Estimates, from a fitted model

It is well established that the ML-estimated thermal conductivity of BeAs2 is 0.19 W/(cm K).
AlGeZr2's room-temperature ML-estimated bulk modulus is 133 GPa.